Surrogate-model predictions

Q: What does surrogate HSE give for the La_Hf–Na_i center in baddeleyite-type HfO2?
A: The E_bind (energy released on pairing) for neutral pair from neutral constituents is 5.14 eV.

Q: What does ML-predicted HSE give for the F_Si–Mg_Si center in 4H-SiC?
A: The E_bind (energy released on pairing) for neutral pair from neutral constituents is 3.53 eV.

Q: What does ML-estimated HSE give for silicon on the nitrogen site complexed with vanadium in an interstitial position in beta-Si3N4 (remark: shallow levels aren't counted)?
A: The acceptor ionization energy (1-/0) is 4.57 eV.

Task: estimate the surrogate HSE result for the Be_Al–Sc_Al center in wurtzite AlN (space group P63mc, No. 186).
Answer: E_bind (energy released on pairing) for Fermi level at the conduction band minimum 0.1 eV

Q: What does ML-estimated HSE give for the Na_Ga–Ta_Ga center in zinc-blende GaAs (space group F-43m, No. 216)?
A: The E_bind (energy released on pairing) for (Na_Ga-Ta_Ga)^0 from Na_Ga^2- + Ta_Ga^2+ is 1.18 eV.

Task: estimate the estimated HSE result for the Be_Ga–N_i center in α-GaN.
Answer: E_bind (energy released on pairing) for (Be_Ga-N_i)^1- from Be_Ga^1- + N_i^0 0.94 eV

Q: What does ML-predicted HSE give for interstitial nickel diffusion in tetragonal ZrO2 (doubly positive)?
A: The migration barrier is 2.29 eV.

Q: What does surrogate HSE give for the W_In–Mn_i center in bixbyite In2O3 (remark: shallow levels aren't counted)?
A: The (2+/3+) level relative to the valence band maximum is 2.2 eV.

Q: What does surrogate HSE give for Hf on W's site next to O on S's site in 2H-WS2 (space group P63/mmc)?
A: The E_bind (energy released on pairing) for (Hf_W-O_S)^1- from Hf_W^1- + O_S^0 is 0.55 eV.

Task: estimate the surrogate HSE result for the Re_B–Zr_B center in cubic B1 N1 (space group F-43m, No. 216).
Answer: E_bind (energy released on pairing) for neutral pair from neutral constituents 1.89 eV

Q: What does estimated HSE give for interstitial C next to interstitial Ni in diamond cubic Si (space group Fd-3m) (remark: shallow levels aren't counted)?
A: The acceptor ionization energy (1-/0) is 0.98 eV.

Task: estimate the estimated r²SCAN result for interstitial strontium diffusion in ordered zinc-blende In0.5Ga0.5As (doubly positive).
Answer: migration barrier 1.22 eV

Task: estimate the surrogate HSE result for La on In's site next to a vacancy of Ga in InGaZnO4 (space group P2/m) (an ordered alloy).
Answer: E_bind (energy released on pairing) for Fermi level at the valence band maximum 1.14 eV

Q: What does estimated r²SCAN give for diffusion of the Ge_Zn-v_Zn complex in wurtzite ZnO (net charge 0)?
A: The migration barrier is 1.89 eV.

Task: estimate the estimated HSE result for Nb on Ce's site next to Ti on Ce's site in ceria (CeO2) (space group Fm-3m).
Answer: E_bind (energy released on pairing) for (Nb_Ce-Ti_Ce)^3+ from Nb_Ce^1+ + Ti_Ce^2+ 0.38 eV

Q: What does ML-predicted HSE give for S on C's site next to interstitial vanadium (V, which isn't a vacancy) in C (space group Fd-3m)?
A: The E_bind (energy released on pairing) for Fermi level in the middle of the gap is 1.76 eV.

Q: What does ML-predicted HSE give for the La_Hf–Na_Zr center in monoclinic ordered Hf0.5Zr0.5O2 (space group Pc, No. 7) (long-range-ordered alloy)?
A: The E_bind (energy released on pairing) for Fermi level at the conduction band minimum is -0.26 eV.

Task: estimate the estimated HSE result for Be on Al's site next to Nb on Al's site in α-Al2O3 (space group R-3c) (remark: shallow levels aren't counted).
Answer: (2+/3+) level relative to the valence band maximum 0.17 eV

Q: What does estimated HSE give for Cd on Ga's site next to interstitial C in zinc-blende GaP (space group F-43m)?
A: The E_bind (energy released on pairing) for (Cd_Ga-C_i)^0 from Cd_Ga^1- + C_i^1+ is 0.79 eV.

Task: estimate the estimated HSE result for the Al_Si–Ta_Hf center in tetragonal Hf1 O4 Si1 (space group I41/amd, No. 141) (remark: shallow levels aren't counted).
Answer: (4-/2-) level's depth below the conduction band minimum 0.31 eV

Task: estimate the estimated HSE result for the As_O–Zr_Si center in sinoite (Si2N2O) (remark: shallow levels aren't counted).
Answer: (2-/1-) level relative to the valence band maximum 6.24 eV

Q: What does ML-HSE give for the Mg_W–P_Se center in 2H-WSe2 (remark: shallow levels aren't counted)?
A: The acceptor ionization energy (1-/0) is 0.3 eV.

Task: estimate the ML-estimated HSE result for P migration by the interstitial mechanism in ZnSe (space group F-43m) (zinc-blende, charge -1).
Answer: migration barrier 0.84 eV

Task: estimate the ML-HSE result for Si on Mo's site next to a vacancy of Mo in 2H-MoS2 (space group P63/mmc) (remark: shallow levels aren't counted).
Answer: acceptor ionization energy (1-/0) 0.21 eV

Q: What does surrogate HSE give for Be on Ga's site next to Mo on Ga's site in beta-Ga2O3 (space group C2/m)?
A: The E_bind (energy released on pairing) for neutral pair from neutral constituents is 2.5 eV.

Task: estimate the ML-predicted HSE result for the Be_Al–La_Al center in cubic AlAs.
Answer: E_bind (energy released on pairing) for Fermi level at the conduction band minimum 0.22 eV

Q: What does surrogate HSE give for the Al_Ca–v_F center in fluorite CaF2 (remark: shallow levels aren't counted)?
A: The donor ionization energy (0/1+) is 1.76 eV.

Q: What does ML-HSE give for the Ga_Si–Se_Si center in zinc-blende Si0.5Ge0.5 (space group F-43m, No. 216) (long-range-ordered alloy) (remark: shallow levels aren't counted)?
A: The (0/1+) level relative to the valence band maximum is 0.74 eV.

Q: What does ML-predicted HSE give for the Be_i–N_i center in diamond-cubic Ge (remark: shallow levels aren't counted)?
A: The (1-/1+) level relative to the valence band maximum is 0.69 eV.

Q: What does estimated HSE give for interstitial vanadium diffusion in hexagonal La2O3 (net charge 0)?
A: The migration barrier is 1.28 eV.

Task: estimate the estimated HSE result for diffusion of the Fe_Y-v_Y complex in rhombohedral YOF (doubly positive).
Answer: migration barrier 3.35 eV

Q: What does ML-HSE give for the Ga_O–Y_Be center in wurtzite BeO (space group P63mc, No. 186) (remark: shallow levels aren't counted)?
A: The (4+/6+) level relative to the valence band maximum is 0.4 eV.